Learned estimates of DFT results for materials that may not exist (not calculations)

ML-r²SCAN run on Co0.76B0.16Ta0.08 amorphous alloy (remark: a learned potential made the glass) finished: density = 9.66 g/cm³